Task: estimate the ML-DFT-r2SCAN result for the (101) facet of MoO₂ (molybdenum(IV) oxide) (#136).
Answer: surface formation energy 1.5 J/m²

Q: What does ML-DFT-r2SCAN give for the (001) Pd₂La₂Ca surface (#127)?
A: The workfunction is 2.7 eV.

Q: What does ML-r2SCAN and r2SCAN+rVV10 give for AgV₂NaCs₄S₈ (#2)?
A: The static dielectric constant ε0 is 8.

Q: What does ML-DFT-r2SCAN give for Zn₁₅Ru₂Sr₂ (#166)?
A: The ωp is 3.1 eV.

Q: What does ML-r2SCAN+U give for the (102) surface of Ni2HfO4 (Pnma) (from the bulk band edges)?
A: The ionization energy is 6.0 eV.

Task: estimate the ML-r2SCAN+rVV10 result for 1L HfS₂/ZrSiSe.
Answer: unrelaxed separation energy per unit area 0.3 J/m²

Q: What does ML-r2SCAN+rVV10 give for a LaCu₂ (0001)/BaMoO₄ (001) stack (remark: this method failed a lab check)?
A: The ideal work of separation is 1.2 J/m².

Q: What does ML-r2SCAN+rVV10 give for amorphous Si69Al17Co14 oxynitride with 50% N (remark: a learned potential made the glass)?
A: The material density is 3.1 g cm⁻³.

Task: estimate the ML-DFT-r2SCAN result for Ga₂InCu (#123).
Answer: K0 69 GPa

Task: estimate the ML-r2SCAN+rVV10 result for the (001) Bi₂NiSr surface (#129).
Answer: surface formation energy 0.7 J/m²

Task: estimate the ML-DFT-r2SCAN result for Pt₂Ga (#164).
Answer: ħω_p (r²SCAN) 6.7 eV

Task: estimate the ML model of a dielectric-dependent hybrid with spin–orbit coupling result for β-Al0.75Ga1.25O3/β-Al1.25Ga0.75O3 on β-Al0.5In0.25Ga1.25O3(010) (remark: this method failed a lab check).
Answer: band offset VBM(β-Al₀.₇₅Ga₁.₂₅O₃) − VBM(β-Al₁.₂₅Ga₀.₇₅O₃) 0.1 eV